Estimates, from a fitted model

# ML-estimated Poisson's ratio; ML-estimated formation enthalpy [eV per atom]; ML-estimated highest phonon frequency [cm-1]; ML-estimated volume per atom [Å³]; ML-estimated bulk modulus [GPa]
SrH4SeO6: 0.32, -1.47, 2451, 11.5, 36.3
SiC1.017B0.0152Au0.0038: 0.17, -0.32, 905, 10.4, 209
Sb4Au7: 0.38, -0.02, 152, 21, 96
MgSnP1.8As0.2O8: 0.24, -2.49, 1196, 12.0, 82
FeIn4H4N8: 0.31, 0.00, 1890, 11.5, 102
Ce7Te2Rh2 (Imm2, orthorhombic): 0.30, -0.96, 167, 29, 46.9
Er0.9Tb0.1: 0.24, -0.10, 135, 31, 43.9
H2GaS: 0.26, -0.32, 2470, 16.2, 12.9